Surrogate-model predictions

Crystal	System	Method	Migration energy [eV]
SiC	In_Si–V_Si complex in charge state -2, 4H	surrogate r2SCAN	3.56